Learned estimates of DFT results for materials that may not exist:

rhombohedral Bi3LaPt8 (space group No. 160) / ML-r2SCAN / interband ε2 (0.5 eV): 78
SrMgIr2F12 (space group Pmmm) / ML-HSE06 / refractive index: 1.56
Mn6Sn6Sb2PAu23 (space group P1) / ML-r2SCAN / states at Fermi level with spin-orbit coupling: 0.35 per eV per atom
rhombohedral Pt2CuGe4 (space group No. 166) / ML-r2SCAN / Poisson ratio: 0.40